Machine-learning estimates, not calculations

When the nearest-neighbour configuration of a vacancy left by a missing O atom and the N interstitial in monoclinic HfO2 (space group P21/c) is calculated with ML-predicted HSE06, the fixed-charge binding energy (q = -3) is 1.01 eV.
We ran surrogate HSE06 on Mn at an interstitial site with the C interstitial as its nearest neighbour in 4H-SiC and found that its binding energy (positive if they attract) (C_i(+1) + Mn_i(+2) → C_i–Mn_i(+3)) is 0.9 eV.
We ran ML-predicted HSE06 on a F interstitial beside a Nb_Ga substitution in wurtzite GaN and found that its Fermi-level-dependent binding energy at mid-gap is 1.36 eV.
We ran ML-estimated HSE06 on a nearest-neighbor pair of Na at a Ga site and a B atom occupying a Zn site in InGaZnO4 (space group P2/m) (an ordered alloy) and found that its pair binding energy (B_Zn(+1) + Na_Ga(-1) → B_Zn–Na_Ga(0)) is 1.04 eV.